# Neural-network predictions for materials that may not exist (not simulated directly)

| crystal | space group | system | theory | remark | result |
|---|---|---|---|---|---|
| Al3AuO8·4H2O | #2 | - | ML-r2SCAN+rVV10 | - | bulk modulus 73 GPa |
| a-SiTaNbGaOx (Si:Ta:Nb:Ga = 40:39:12:9) | - | - | ML-r2SCAN | a learned potential made the glass | static dielectric constant 10 |
| CuGdBaSe2S | #63 | V_S defect | ML-r2SCAN with HSE06 band edges | further charges may be stable | transition level above valence band (0/-1) 1.9 eV |
| ZnAl2S4 | Fd-3m | Al and Zn on each other's sites, charge: 0 | ML-r2SCAN | - | energy to exchange two nearby atoms 0.8 eV |
| AgB3As2Se2 | #115 | Ge_As defect, in the growth that favours it most | ML-r2SCAN with HSE06 band edges | further charges may be stable | formation energy with Fermi level in mid gap 0.4 eV |
| Ga4C6O15 | #146 | Ni_Ga defect | ML-r2SCAN with HSE06 band edges | further charges may be stable | transition level above valence band (+1/0) 1.3 eV |
| Lu2Y intermetallic | #12 | - | ML-r2SCAN | - | shear modulus 32 GPa |
| kutnahorite (CaMnC2O6) | - | - | ML-r2SCAN+U | - | energy of formation -2.2 eV/atom |
| Cu2GeS3(010)/La2SiO5(100) interface | - | - | ML-r2SCAN+rVV10 with HSE06 band edges | - | valence offset (film less substrate) 2.7 eV |
| platinum gold sulfide Pt31AuS32 | #71 | V_Au[0] defect, Au-rich | ML-r2SCAN | - | defect formation energy 1.0 eV |
| amorphous Fe62Y21B17 | - | - | ML-r2SCAN | a learned potential made the glass | formation energy 0.1 eV/atom |
| TaMg2Na2Si12N16 | #136 | temperature: 300 | ML-r2SCAN | - | mean lattice thermal conductivity with one isotope of each element at 300 K by the Boltzmann equation in r2SCAN 17 W/(m K) |
| sodium yttrium fluoride Na2YF5 | #63 | - | ML-r2SCAN | - | estimated band gap 7.3 eV |
| Sr2Ca3Cu30Bi20 intermetallic | #3 | - | ML-r2SCAN | - | plasma frequency 2.6 eV |
| amorphous silicon aluminum tantalum oxide (Al/(Si+Al+Ta) = 0.08, Ta/(Si+Al+Ta) = 0.03) | - | - | ML-r2SCAN | a learned potential made the glass | estimated gap with tail states 4.7 eV |
| rubidium zinc fluoride Rb4Zn3F10 | #139 | - | ML-r2SCAN+rVV10 | - | bulk modulus 66 GPa |